A fitted model's guesses for materials that may not exist (not first-principles results).

CuNiPtZn [F-43m] by ML-r2SCAN meta-GGA -> permittivity at 633 nm (ε1) -7.5
BGeLa2Sn8 [Pmma] by ML-r2SCAN meta-GGA -> highest plasma frequency 4.39 eV
In2N4Zn3 [P3m1] by ML-r2SCAN meta-GGA -> plasmonic quality −ε1/ε2 at 633 nm 0.00
BaAmMn2O5 [P4/nmm] by ML-HSE06 hybrid DFT -> hole density of states mass 7.1 m_e